These calculated values have been blurred a little, so none is exact

When Si substituting for Hf in the first coordination shell of La occupying one Hf site in o-HfO2 (Pca21) is calculated with approximate HSE06 (remark: the host may rearrange around La_Hf–Si_Hf(+1); the host may rearrange around La_Hf–Si_Hf(+2)), the thermodynamic +2/+1 level above the valence band is 0.29 eV.
When Ca on Ga's site next to N on O's site in β-Ga2O3 is calculated with approximate HSE06, the thermodynamic charge transition level (-1/-2) from the valence band is 2.9 eV.
We ran approximate HSE06 on Si occupying one C site paired with Al on the Si sublattice at nearest-neighbour distance in 4H-SiC and found that its 0/-1 charge-state transition energy above the VBM is 1.62 eV.
We ran approximate HSE06 on a complex of substitutional La on the Hf sublattice and Ta at a Hf site in HfZrO4 (Pc) (an ordered alloy) (remark: some electrons of La_Hf–Ta_Hf(-3) may be the host's own) and found that its -2/-3 level relative to the VBM is 5.16 eV.
We ran approximate HSE06 on the Mg_Si-Li_i pair in α-quartz SiO2 (P3221) and found that its thermodynamic +1/0 level above the valence band is 1.71 eV.